Machine-learning estimates, not calculations

Within ML-r2SCAN+rVV10, I4/m Ba2CaWO6(001) on R-3m KPrS2(10-14) is found to have a work of interfacial separation of 1.12 J/m2.

Fm-3m Al(100) on Pna21 BiInO3(100) was studied in ML-r2SCAN+rVV10 (remark: this method failed a lab check: work of separation), where its work of interfacial separation equals 2.08 J/m2.

Within ML-r2SCAN+rVV10, the Nb₂GaC (0001)/PrOBr (001) interface (remark: this method failed a lab check: work of separation) is found to have a work of interfacial separation of 0.82 J/m2.

Within ML-r2SCAN+rVV10, Al-terminated Ti₂AlN (0001) (211 MAX structure) covered by Al (001) (remark: this method has passed no lab check, and failed one on pairs that react) is found to have a work of separation (WoS) of 2.26 J/m2.

Within ML-r2SCAN+rVV10, the TaP (103)/Re (101̄1) interface is found to have a work of interfacial separation of 4.44 J/m2.

the YCrO₃ (100)/Ca₂Nb₂O₇ (110) interface was studied in ML-r2SCAN+rVV10, where its work of interfacial separation equals 1.2 J/m2.

Within ML-r2SCAN+rVV10, P63/mmc Cd(0001) on Fddd TiGe2(111) is found to have a work of interfacial separation of 1.03 J/m2.

Within ML-r2SCAN+rVV10, the SrHg (100)/V₈N (100) interface is found to have a work of interfacial separation of 2.58 J/m2.

Im-3m V(110) on I4mm Pb2ZrTiO6(100) [perovskite (110)] was studied in ML-r2SCAN+rVV10 (remark: this method failed a lab check: work of separation), where its work of interfacial separation equals 3.25 J/m2.

Within ML-r2SCAN+rVV10, TiAl-terminated Ti₃AlN (111) (antiperovskite structure) covered by Sb (0001) (remark: this method has passed no lab check, and failed one on pairs that react) is found to have a work of separation (WoS) of 1.74 J/m2.

Within ML-r2SCAN+rVV10, the Be (0001)/CaAg (001) interface is found to have a work of interfacial separation of 2.18 J/m2.

Within ML-r2SCAN+rVV10, the NaI (110)/LiBr (100) interface is found to have a work of interfacial separation of 0.23 J/m2.

Within ML-r2SCAN+rVV10, the YPd₃ (100)/AlGaAs₂ (001) [zincblende (100)] interface (remark: this method failed a lab check: work of separation) is found to have a work of interfacial separation of 2.16 J/m2.

the ZrGe₂ (010)/Ge₂Sb₂Te₅ (0001) interface was studied in ML-r2SCAN+rVV10 (remark: this method failed a lab check: work of separation), where its work of interfacial separation equals 1.23 J/m2.

Within ML-r2SCAN+rVV10, the SrS₂ (112)/Ba₂CaWO₆ (112) interface is found to have a work of interfacial separation of 1.35 J/m2.

the Nb₂Se₃ (101̄)/Hf₅Al₃N (101̄0) interface was studied in ML-r2SCAN+rVV10, where its work of interfacial separation equals 1.43 J/m2.